In place of calculations or measurements, all entries below give a machine-learned model's estimate of what the named method would yield. Some random noise has been added.

For a substitutional Sb atom at the buried interface of amorphous SiO1.22N0.52-covered Si(001) (remark: an idealized interface; a learned potential made the glass), the interfacial dopant segregation energy at the ML-predicted r2SCAN level of theory is about -0.3 eV.
For a system consisting of a single S atom replacing O and an interstitial Zr atom side by side in β-Ga2O3, the ML-predicted HSE06 neutral-pair binding energy is -0.6 eV.
If you need the defect-defect binding energy for Br substituting for Se and one H atom in place of a host Se atom on neighbouring sites in ZnSe (remark: all defects neutral), ML-predicted HSE06 gives 1.2 eV.
For a single Ti interstitial where LaGe meets Si(111) (remark: an idealized interface), the best-site segregation energy expected from ML-predicted r2SCAN is -0.9 eV.
Here the interface segregation energy for N occupying one Si site at the interface of Si(110) with an overlayer of Hf2Ga3 (remark: an idealized interface) is given by ML-predicted r2SCAN as about -3.57 eV.
Turning to the amorphous ErLaO3/Si(001) heterointerface hosting an interstitial S atom (remark: an idealized interface; a learned potential made the glass), the ML-predicted r2SCAN interfacial segregation energy amounts to -2.13 eV.
For reference, the ML-predicted HSE06 association energy (energy released on pairing, with all species neutral) for the nearest-neighbour pair of Si occupying one O site and a single Cu interstitial in CeO2 is 2.0 eV.
System: the O interstitial at the interface that Si(001) forms with YGe (remark: an idealized interface); functional: ML-predicted r2SCAN; interfacial segregation energy: about -2.2 eV.
